{"formula": "Sn (100) contact to 1L GaS", "xc": "ML-r2SCAN+rVV10 with HSE06 band edges", "remark": "this method failed a lab check", "n-type barrier height [eV]": 0.7}
{"formula": "HgZnS2", "sg": "Pna21", "xc": "ML-r²SCAN", "predicted electronic band gap [eV]": 1.1}
{"formula": "YCu2 on an AlGaAs2 (001) substrate", "xc": "ML-r2SCAN with HSE06 band edges", "remark": "this method failed a lab check", "n-type barrier height [eV]": 0.6}
{"formula": "Y2ZnS4", "sg": "Pnma", "case": "Li on Zn's site", "xc": "ML-HSE06", "remark": "further charges may be stable", "(0/−) thermodynamic transition level above the valence band edge [eV]": 0.3}
{"formula": "Ba2DyMoO6", "sg": "I4/mmm", "xc": "ML-r2SCAN+U", "bulk modulus B0 [GPa]": 146}
{"formula": "crystalline W3Al/a-HfO2 interface, interfacial oxygen 4.5 nm⁻²", "xc": "ML-r²SCAN", "remark": "a learned potential made the glass", "ideal work of separation with unrelaxed surfaces [J/m²]": 3.2}
{"formula": "orthorhombic ScCo5P3", "sg": "Pnma, #62", "xc": "ML-r²SCAN", "plasma frequency ωp [eV]": 1.4}
{"formula": "cubic U2AgIn", "sg": "Fm-3m, #225", "xc": "ML-r²SCAN", "electrical resistivity at 300 K [micro-ohm cm]": 72}
{"formula": "hexagonal PrIr3B2", "sg": "P6/mmm, #191", "xc": "ML-PBEsol", "heat of formation [eV per atom]": -0.6}
{"formula": "(112)-oriented tetragonal BaGeAl3 surface", "sg": "I-4m2, #119", "xc": "ML-r²SCAN", "E_vac − EF [eV]": 3.6}
{"formula": "rhombohedral potassium metaarsenate", "sg": "R-3, #148", "xc": "ML-r²SCAN", "bulk modulus B0 [GPa]": 90}
{"formula": "orthorhombic K2ZnTe2", "sg": "Ibam, #72", "xc": "ML-r2SCAN+rVV10", "me* [m_0]": 0.8}
{"formula": "Fddd TiSi2(010) on I-43d Bi4Si3O12(100)", "xc": "ML-r2SCAN+rVV10 with HSE06 band edges", "remark": "this method failed a lab check", "n-type barrier height [eV]": 2.1}
{"formula": "ZnCdSe (50% Zn)–InAlP (75% In) heterointerface, pseudomorphic on InP(110)", "xc": "ML-HSE06+SOC", "remark": "this method failed a lab check", "electron barrier from Zn0.5Cd0.5Se into In0.75Al0.25P [eV]": 0.3}
{"formula": "a-Te0.53Ge0.29Si0.18", "xc": "an ML model of a learned potential", "density (d) [g/cm^3]": 4.8}
{"formula": "hexagonal titanium", "sg": "P6_3/mmc, #194", "case": "silicon dissolved at low concentration", "xc": "ML-r²SCAN", "heat of solution with respect to the pure elemental solute [eV]": -1.4}
{"formula": "orthorhombic Sc5CoIn2", "sg": "Pbam, #55", "xc": "ML-r²SCAN", "bulk modulus B0 [GPa]": 71}
{"formula": "tetragonal Ca3Sc18MnIn20", "sg": "P-4m2, #115", "xc": "ML-r²SCAN", "predicted electronic band gap [eV]": 0.0}
{"formula": "triclinic C18H28FeRb14O2Se2", "sg": "P-1, #2", "xc": "ML-r2SCAN+rVV10", "effective mass (holes) [m_0]": 30}
{"formula": "cubic Ca3BiN (110)/β-Mo2N (100), lattice match 4", "xc": "ML-r2SCAN+rVV10", "remark": "this method failed a lab check", "work of separation [J/m²]": 1.3}
{"formula": "amorphous Sb11Cr8Ge8Se73", "xc": "ML-r2SCAN+D3", "remark": "a learned potential made the glass", "predicted bandgap energy with band tails omitted [eV]": 1.4}
{"formula": "tetragonal Ca4O3", "sg": "P4/nmm, #129", "xc": "ML-r²SCAN", "remark": "without LO-TO splitting", "ω_max(Γ) [cm^-1]": 467}
{"formula": "(10-14)-oriented rhombohedral MgThN2 surface", "sg": "R-3m, #166", "xc": "ML-r²SCAN", "valence band maximum below the vacuum level [eV]": 3.1}
{"formula": "(11-22)-oriented hexagonal Hf3Nb2Al3N surface", "sg": "P6_3/mcm, #193", "xc": "ML-r²SCAN", "E_vac − EF [eV]": 3.9}